crystal  space group  case  functional  result
Ag2Ge2Bi4B2WO17  C2/c, no. 15  -  ML-r²SCAN+rVV10, averaged at 300 K  mean hole mass 6.2 mₑ
K2TlVO4  Pmmn, no. 59  -  ML-r²SCAN  hole mass 2.45 m_e
Zr3SiC2  P63/mmc  (20-21) surface  ML-r²SCAN  surface energy 2.05 J/m²
Ba8AuP5  I-4, no. 82  -  ML-r²SCAN  mean lattice thermal conductivity with one isotope of each element at 300 K by the Boltzmann equation in r2SCAN 1.02 W/(m K)